ML-DFT (r2SCAN) gives Si26.2Al8.2B4.7O39N21.9 glass (remark: a learned potential made the glass) a static relative permittivity of 6.04.